{"formula": "hexagonal ScCu2", "sg": "P6/mmm", "xc": "ML-DFT (r2SCAN)", "spin polarisation of current [%]": -4}
{"formula": "orthorhombic Li2Si3Ni42Pt6Rh3", "sg": "Cmmm", "xc": "ML-DFT (r2SCAN)", "spin polarisation of current [%]": 52}
{"formula": "orthorhombic Be2AlCu3", "sg": "Cmmm", "xc": "ML-DFT (r2SCAN)", "spin polarisation of current [%]": 20}
{"formula": "La2Sc3Ni9Au8", "sg": "I-42m", "xc": "ML-DFT (r2SCAN)", "spin polarisation of current [%]": 12}
{"formula": "ThFeIr", "sg": "Pnma", "xc": "ML-DFT (r2SCAN)", "spin polarisation of current [%]": 9}
{"formula": "trigonal Zn3NiAgIrO9", "sg": "P-3m1", "xc": "ML-r²SCAN+U", "spin polarisation of current [%]": 92}
{"formula": "Ni7Zn3", "sg": "C2/m", "xc": "ML-DFT (r2SCAN)", "spin polarisation of current [%]": 46}
{"formula": "rhombohedral Mg2ZnRuNi6", "sg": "R3", "xc": "ML-DFT (r2SCAN)", "spin polarisation of current [%]": 40}
{"formula": "tetragonal ZrCoIn5", "sg": "P4/mmm", "xc": "ML-DFT (r2SCAN)", "spin polarisation of current [%]": 5}
{"formula": "tetragonal V15In4Ga3C8", "sg": "P-4m2", "xc": "ML-DFT (r2SCAN)", "spin polarisation of current [%]": -4}
{"formula": "monoclinic Ca2Cu4F9", "sg": "C2/c", "xc": "ML-DFT (r2SCAN)", "spin polarisation of current [%]": -100}
{"formula": "tetragonal Ni5Ge2Sb2Pd5", "sg": "P4/mmm", "xc": "ML-DFT (r2SCAN)", "spin polarisation of current [%]": 18}